ML-r²SCAN predicts that LaIr5 on SiGe(110) has an interface energy of -1.3 J/m². ML-r²SCAN gives the TiAl/β-Ga2O3(100) contact an interface energy of -2.9 J/m². ML-r²SCAN predicts that the NbSi2/InAlP2(001) contact has an interface energy of 1.3 J/m². ML-r²SCAN gives the ScPt/ZnTe(001) contact an interface energy of 0.3 J/m².